Estimates, from a fitted model

Columns: ML-estimated fundamental gap [electron-volts]; ML-estimated thermal conductivity k [W/(m K)]; ML-estimated rigidity [GPa]; ML-estimated average volume per atom [Å³]
Sn2AgPO4 = 2.79 1.55 19 16.18
Ga4Ho9Y4AsS27 = 2.45 1.19 33 21.7
Y0.27Al0.73N = 4.26 6.4 90 11.80
TlLaTe3 = 0.60 5.1 17 34.1
Ge0.9Sn0.1S = 1.51 1.07 20 21.6
Y5NbGe4O18 = 4.30 2.55 67 12.58
F5MnSc = 6.19 2.77 35 14.04
Ba0.8Sr0.2H2O2 = 5.35 1.93 18 12.64
CsMn0.9Zn0.1Br3 = 4.33 0.58 7.3 33.3
Zn0.986Bi0.0155Sb0.2435Te0.755 (F-43m) = 1.47 4.23 24 28.1
SnSr2N2 (P42/mbc) = 0.71 2.20 36 20.5
W0.95Mo0.05Se2 = 1.58 27.1 37 20.2
Bi3LiO5 = 2.69 1.44 25 15.76
CdPO3 = 4.66 3.04 30 13.34
YSeFeO2 (Cmc21) = 1.32 3.01 41 15.63
Zn0.88Mg0.12O (P63mc) = 3.50 13.6 44 12.03
Rb0.5Cs0.5AlCl4 = 7.21 0.60 5.4 31.2
Sm0.1Sr1.9BN2Cl = 3.62 2.36 21 19.57
SnNi2GeS6 (Fdd2) = 1.31 2.11 25 19.77
Al4S4.99O0.01 = 2.78 3.65 35 18.57
Rb0.9K0.1Cu2TaTe4 = 1.45 1.20 10 30.9
FeLiSe2 = 0.64 4.44 13 21.6
Ca1.5Ba0.5Ge = 1.01 1.18 21 30.6
Li0.2Ag0.8InSe2 = 1.37 0.81 14 26.2